Approximate values from a learned model (not first-principles results)

crystal & space group & method & direct absorption onset at α = 10 μm⁻¹ [eV] \\
\hline
KScHfS4 & Imma & ML-r2SCAN shifted to the HSE06 gap & 3.25 \\